# Neural-network predictions for possibly hypothetical materials

Compound & Space group & System & Method & Vacancy-induced change in total magnetic moment [μB] \\
\hline
LaNi4C4 & #87 & neutral C vacancy & ML-r²SCAN & 0.00 \\